Machine-learning estimates, not calculations

{"compound": "Cu₆Sn₅(001) (C2/c)/ZrIr₃(100) (Pm3̄m) stack", "method": "ML-estimated r2SCAN+rVV10", "work of separation [J/m²]": 3.96}
{"compound": "YPt₂(110) (Fd3̄m)/Rh(110) (Fm3̄m) stack", "method": "ML-estimated r2SCAN+rVV10", "work of separation [J/m²]": 4.64}
{"compound": "Ni₃N(101̄1) (P6₃22)/Mo₃B₂(201) (P4/mbm) stack", "method": "ML-estimated r2SCAN+rVV10", "work of separation [J/m²]": 4.64}
{"compound": "RbCl(110) (Fm3̄m)/NaLuS₂(101̄4) (R3̄m) stack", "method": "ML-estimated r2SCAN+rVV10", "work of separation [J/m²]": 0.41}
{"compound": "Pt₂B(101̄0) (P6₃/mmc)/WN(101̄0) (P6̄m2) stack", "method": "ML-estimated r2SCAN+rVV10", "work of separation [J/m²]": 1.81}
{"compound": "Pm-3m TiRu(110) on P63/mmc PdTe(0001)", "method": "ML-estimated r2SCAN+rVV10", "work of separation [J/m²]": 3.26}
{"compound": "Rh(001) on TiSi(001) (FeB structure)", "method": "ML-estimated r2SCAN+rVV10", "remark": "this method has passed no lab check, and failed one on pairs that react", "work of separation [J/m²]": 4.81}
{"compound": "AlGaAs₂(112) (P4̄m2) [zincblende (110)]/Ge(110) (Fd3̄m) stack", "method": "ML-estimated r2SCAN+rVV10", "work of separation [J/m²]": 2.11}
{"compound": "MoB(001) (I4₁/amd)/Ti(101̄0) (P6₃/mmc) stack", "method": "ML-estimated r2SCAN+rVV10", "work of separation [J/m²]": 4.99}
{"compound": "SrAgP(101̄4) (P6₃/mmc)/NaAlF₄(010) (Cmcm) stack", "method": "ML-estimated r2SCAN+rVV10", "work of separation [J/m²]": 0.39}
{"compound": "berlinite-structured GaPO₄(011̄2)/Rh(001) interface", "method": "ML-estimated r2SCAN+rVV10", "remark": "this method failed a lab check: a work of adhesion's change between two substrates", "work of separation [J/m²]": 1.15}
{"compound": "Mn₂Au(001) (I4/mmm)/OsSi(100) (P2₁3) stack", "method": "ML-estimated r2SCAN+rVV10", "remark": "this method failed a lab check: work of separation", "work of separation [J/m²]": 4.18}
{"compound": "I4/mmm Ba2ZrO4(001) on P63/mmc CuAlO2(10-10)", "method": "ML-estimated r2SCAN+rVV10", "work of separation [J/m²]": 0.55}
{"compound": "Y(0001) on SiO2(0001) (quartz structure)", "method": "ML-estimated r2SCAN+rVV10", "remark": "this method failed a lab check: a work of adhesion's change between two substrates", "work of separation [J/m²]": 0.37}
{"compound": "I4/mcm Cr5B3(101) on P63/mmc Ta2GaC(0001)", "method": "ML-estimated r2SCAN+rVV10", "work of separation [J/m²]": 5.81}
{"compound": "Sr-terminated cubic perovskite-structured SrVO₃(001)/Ti(0001) interface", "method": "ML-estimated r2SCAN+rVV10", "remark": "this method has passed no lab check, and failed one on pairs that react", "work of separation [J/m²]": 1.77}
{"compound": "Fm-3m BaF2(110) on P41212 TeO2(110)", "method": "ML-estimated r2SCAN+rVV10", "work of separation [J/m²]": 0.31}
{"compound": "Fm-3m Rh(110) on I4/mmm Dy2O2Te(101)", "method": "ML-estimated r2SCAN+rVV10", "remark": "this method failed a lab check: work of separation", "work of separation [J/m²]": 1.9}
{"compound": "CrB-structured YSi(010)/CuZn(110) interface", "method": "ML-estimated r2SCAN+rVV10", "remark": "this method has passed no lab check, and failed one on pairs that react", "work of separation [J/m²]": 2.18}
{"compound": "ThGe(100) (Fm3̄m)/PrN(100) (Fm3̄m) stack", "method": "ML-estimated r2SCAN+rVV10", "remark": "this method failed a lab check: work of separation", "work of separation [J/m²]": 1.25}
{"compound": "SrSi₆N₈(010) (Imm2)/SiO₂(001) (P4₃2₁2) stack", "method": "ML-estimated r2SCAN+rVV10", "work of separation [J/m²]": 2.89}
{"compound": "Al(111) (Fm3̄m)/SrMg(110) (Pm3̄m) stack", "method": "ML-estimated r2SCAN+rVV10", "work of separation [J/m²]": 1.49}
{"compound": "Zr₃Al₃C₅(0001) (P6₃/mmc)/Li₂S(110) (Fm3̄m) stack", "method": "ML-estimated r2SCAN+rVV10", "remark": "this method failed a lab check: work of separation", "work of separation [J/m²]": 1.06}
{"compound": "Cu₆Sn₅(001) (C2/c)/Sn(101) (I4₁/amd) stack", "method": "ML-estimated r2SCAN+rVV10", "work of separation [J/m²]": 1.57}